Surrogate-model predictions

surrogate r2SCAN+rVV10 predicts that the Sr(111)–Ga2O3(100) (β-gallia structure) interface (remark: this method failed a lab check: a work of adhesion's change between two substrates) has a work of separation of 1.35 J/m².

surrogate r2SCAN+rVV10 gives R-3m KPrO2(10-14) on I-4 ZnGa2S4(100) a work of separation of 0.56 J/m².

surrogate r2SCAN+rVV10 predicts that DyNiSb(100)/NaI(110) has a work of separation of 0.67 J/m².

surrogate r2SCAN+rVV10 gives Pmmn CuTe(001) on Cmce Bi2TeO6(110) (remark: this method failed a lab check: work of separation) a work of separation of 0.33 J/m².

surrogate r2SCAN+rVV10 predicts that the Hf(0001)–SrVO3(110) (cubic perovskite structure) interface (remark: this method has passed no lab check, and failed one on pairs that react) has a work of separation of 3.21 J/m².

surrogate r2SCAN+rVV10 predicts that I4/m Nb4N5(100) on P43212 Y2Ge2O7(100) (remark: this method failed a lab check: work of separation) has a work of separation of 1.59 J/m².

surrogate r2SCAN+rVV10 gives hexagonal Co(0001)/Ga(100) a work of separation of 3.24 J/m².

surrogate r2SCAN+rVV10 predicts that the Sr(001)–SiO2(111) (α-cristobalite structure) interface (remark: this method failed a lab check: a work of adhesion's change between two substrates) has a work of separation of 1.43 J/m².

surrogate r2SCAN+rVV10 gives Pm-3m LaCd(110) on P21/m ZrSe3(001) (remark: this method failed a lab check: work of separation) a work of separation of 2.05 J/m².

surrogate r2SCAN+rVV10 predicts that CrO2(110)/Cs2P3(001) (remark: this method failed a lab check: work of separation) has a work of separation of 0.98 J/m².

surrogate r2SCAN+rVV10 gives NiSi2(110)/La2Zr2O7(110) (remark: this method failed a lab check: work of separation) a work of separation of 0.92 J/m².

surrogate r2SCAN+rVV10 predicts that Ta2Ni(110)/Sm(0001) has a work of separation of 3.57 J/m².

surrogate r2SCAN+rVV10 predicts that YGe3(010)/Co2Si(001) has a work of separation of 3.16 J/m².

surrogate r2SCAN+rVV10 predicts that NbAs(101)/NdMg2(110) has a work of separation of 2.61 J/m².

surrogate r2SCAN+rVV10 gives TaP(103)/In2O3(110) (remark: this method failed a lab check: work of separation) a work of separation of 1.63 J/m².

surrogate r2SCAN+rVV10 gives P213 RhSi(111) on P-3m1 Sb2Te(0001) a work of separation of 1.75 J/m².